Estimates, from a fitted model

- Ba3PF3 (space group Pm-3m): ML-estimated high-frequency dielectric constant ~ 2.69
We study Ti6V3.76Cr0.24C7N3, whose ML-estimated atomic volume Ω is 9.36 Å³.
We take the ML-estimated band gap of Al0.98Ga0.02P to be 2.47 electron volts.
By comparison, the ML-estimated bulk modulus of InAg0.9Cu0.1 is 44.0 gigapascals.
The ML-estimated melting point of Zn13Te is on the order of 845 K.
Here we consider Sr0.8Ba0.2TaO2N, which has an ML-estimated band gap of 2.05 electronvolts.
The ML-estimated band gap of Tl2LaAlSe4 is 2.01 eV at ambient temperature.
Worth remembering: K3NdFe4O9 has an ML-estimated enthalpy of formation of -2.2 eV/atom.